## Al3Sc2Se15Sr6Y (Cmc21)
ML-r²SCAN results
absolute infrared intensity of the most intense band: 931 km/mol

## O8Pt3Ra2 (C2/m)
ML-r²SCAN results
absolute infrared intensity of the most intense band: 1824 km/mol

## CCdFKO3 (P-62m)
ML-r²SCAN results
absolute infrared intensity of the most intense band: 2405 km/mol

## O72RaSr11V24 (Pm)
ML-r2SCAN and HSE06 results
absolute infrared intensity of the most intense band: 6378 km/mol

## Cs2MoF6 (P-3m1)
ML-r2SCAN+U and HSE06 results
absolute infrared intensity of the most intense band: 1251 km/mol

## CoDy2O14Te2W2 (P-1)
ML-r2SCAN+U and HSE06 results
absolute infrared intensity of the most intense band: 2513 km/mol

## CrLaS3 (Pnma)
ML-r2SCAN and PBEsol+U results
absolute infrared intensity of the most intense band: 532 km/mol

## LuTiO3 (Pnma)
ML-r²SCAN results
absolute infrared intensity of the most intense band: 734 km/mol

## Zn3BN3 (P63/m)
ML-r²SCAN results
absolute infrared intensity of the most intense band: 2891 km/mol

## Au2MoO4 (P2/c)
ML-r2SCAN+U and HSE06 results
absolute infrared intensity of the most intense band: 2072 km/mol

## F4ITl (I4/mcm)
ML-r²SCAN results
absolute infrared intensity of the most intense band: 677 km/mol

## CaO3Pt (R-3)
ML-r²SCAN results
absolute infrared intensity of the most intense band: 1559 km/mol